ML estimates for possibly hypothetical materials (not calculations)

Compound, Space group, Functional, Result
Li2Al2Ga2SnO10, P4, ML-r2SCAN meta-GGA, mean linear thermal expansion at 300 K 7.5 ppm/K
Cs2W3O8F4, C2, "ML-r²SCAN, quasi-harmonic to first order", mean linear thermal expansion at 300 K by r2SCAN 19.0 10⁻⁶/K
Cu3Au-type Ni₃In, -, "ML-r²SCAN, quasi-harmonic to first order", mean linear thermal expansion at 300 K by r2SCAN 13.4 10⁻⁶/K
La₁₂NdSb₁₁, Pnma, "ML-r²SCAN, quasi-harmonic to first order", mean linear thermal expansion at 300 K by r2SCAN 10.5 10⁻⁶/K
Ta₂Zn₃SiMoN₈, Imma, "ML-r²SCAN, quasi-harmonic to first order", mean linear thermal expansion at 300 K by r2SCAN 7.0 10⁻⁶/K
Ti₃AsN, Cmcm, ML-r2SCAN meta-GGA, mean linear thermal expansion at 300 K 8.1 ppm/K
Ga₂W₃N₆, P6₃/mcm, "ML-r²SCAN, quasi-harmonic to first order", mean linear thermal expansion at 300 K by r2SCAN 5.5 10⁻⁶/K
Ti6Ga6Sn2O5, R3, "ML-r²SCAN, quasi-harmonic to first order", mean linear thermal expansion at 300 K by r2SCAN 11.0 10⁻⁶/K
MgZr2Cu4Te3S4, P-1, ML-r2SCAN meta-GGA, mean linear thermal expansion at 300 K 14.0 ppm/K
LiAg3, Pm-3m, ML-r2SCAN meta-GGA, mean linear thermal expansion at 300 K 23.4 ppm/K
CaSb₂O₆, P-31m, "ML-r²SCAN, quasi-harmonic to first order", mean linear thermal expansion at 300 K by r2SCAN 6.1 10⁻⁶/K
Mg₂InTaO₆, Fm-3m, ML-r2SCAN meta-GGA, mean linear thermal expansion at 300 K 7.8 ppm/K